* O8Sn2Te3 (#122): ML-hybrid DFT (HSE06) predicted band gap 3.5 eV
* P in Ti at 800 K: ML-DFT (r2SCAN) free energy of segregation to grain boundaries -0.7 eV
* MgSi23 (#223): ML-DFT (r2SCAN) bulk modulus 84 GPa
* LaAl0.75Sc0.25O3/CaHfO3 on CaTiO3(001): an ML model of a dielectric-dependent hybrid with spin–orbit coupling (remark: this method failed a lab check) hole barrier from the first layer into the second 0.3 eV